ML-HSE06+SOC gives the In$_{0.1875}$Al$_{0.3125}$Ga$_{0.5}$N–Al$_{0.25}$Ga$_{0.75}$N heterointerface grown on GaN(0001) (remark: this method failed a lab check) a valence band offset (first layer relative to the second layer) of 0.17 eV.
ML-r²SCAN predicts that a (10$\bar{1}$2) slab of Sc$_{4}$B$_{2}$Cu$_{3}$ [P$\bar{3}$m1] has a surface formation energy of 1.49 J m⁻².
ML-HSE06 on a learned potential's paths predicts that Mg migration by the vacancy mechanism in MgCd2Bi2SeS5 [C2/m] (charge: 1, path: the easiest) has a migration barrier of 1.52 eV.
ML-r²SCAN predicts that TmCuO2 [R-3m] has a total (electronic + ionic) dielectric constant of 10.4.
ML-r²SCAN predicts that the Au–La antisite pair in LaAuTiO$_{4}$ [P4/nmm] (charge: 0) has a formation energy of a close antisite pair of 2.87 eV.
ML-HSE gives interstitial Ga in LaGaWO6 [P21/m] (remark: further charges may be stable) a (+1/0) thermodynamic transition level above the valence band edge of 3.93 eV.
ML-r²SCAN with HSE06 band edges predicts that a H interstitial in Ag$_{2}$MgGeO$_{4}$ [I$\bar{4}$] (remark: further charges may be stable) has a (+1/0) thermodynamic transition level above the valence band edge of 1.92 eV.
ML-r²SCAN predicts that the (110) surface of Lu2Cu3O7 [Pnnm] has a surface formation energy of 1.04 J m⁻².
ML-r²SCAN gives CaBeGe [P6$_{3}$/mmc] a resistivity ρ at 300 K of 58 micro-ohm cm.
ML-GGA-PBEsol predicts that PdAu$_{2}$In$_{3}$ [Cmmm] has an enthalpy of formation of -0.30 eV atom⁻¹.
ML-r²SCAN gives the (001) surface of TaBi3B4 [Pmm2] a surface formation energy of 0.09 J m⁻².
ML-r²SCAN predicts that the HfSiO$_{4}$/Lu$_{3}$Al interface (remark: a learned potential made the glass) has an unrelaxed interfacial separation energy per unit area of 3.18 J m⁻².
ML-r²SCAN+U gives Pb$_{2}$HfO$_{6}$ [P4$_{2}$/mnm] a predicted band gap of 1.08 eV.
ML-r²SCAN+rVV10 predicts that Ga(010) on B-ended Mo2B(001) (CuAl2 structure) (remark: this method failed a lab check) has a work of separation of 2.68 J m⁻².
ML-HSE predicts that zirconyl nitrate [P$\bar{3}$1c] has a predicted band gap of 4.64 eV.
an ML model of the study of a defect (r²SCAN, against HSE06's band edges) predicts that a C interstitial in cadmium telluride [P6$_{3}$mc] (remark: further charges may be stable) has a ΔH$_{f}$ of the defect at E$_{F}$ = E$_{VBM}$ + E$_{g}$/2 in its most favorable growth limit of 5.27 eV.
ML-r²SCAN+rVV10 gives a (010) slab of CuTe$_{3}$ [Pca2$_{1}$] a surface formation energy of 0.27 J m⁻².
ML-r²SCAN+rVV10 with HSE06 band edges predicts that HgI$_{2}$(001) [P4$_{2}$/nmc] on Bi$_{2}$GeO$_{5}$(110) [Cmc2$_{1}$], fit 2 has a valence band offset (film relative to the substrate) of -0.09 eV.
ML-r²SCAN+rVV10 with HSE06 band edges predicts that Ba$_{2}$ZrO$_{4}$(001) [I4/mmm] covered by MgPd(110) [Pm$\bar{3}$m] (remark: this method failed a lab check) has a Schottky barrier to the conduction band of 1.22 eV.
ML-r²SCAN+rVV10 gives Li(110)/B-terminated ZrB$_{2}$(0001) (remark: this method failed a lab check) a work of separation of 4.01 J m⁻².
ML-r²SCAN+rVV10 gives Zn$_{2}$HfO$_{4}$ [P4$_{3}$22] a shear modulus of 60 GPa.
ML-r²SCANh gives pentasodium aluminate [Pmmn] (remark: without LO-TO splitting) a maximum zone-center phonon frequency (no LO-TO splitting) of 750 cm^-1.
ML-r²SCAN+rVV10 predicts that a (10$\bar{1}$) slab of KMnCu$_{2}$ [P2$_{1}$/c] has an E$_{vac}$ − E$_{F}$ of 2.49 eV.
ML-r²SCAN with HSE06 band edges predicts that a Li dopant on a Zn site in BaZnGaF$_{7}$ [P2$_{1}$/c] (optimal growth conditions for forming the defect) (remark: further charges may be stable) has a formation energy (E$_{F}$ = E$_{g}$/2) of -0.83 eV.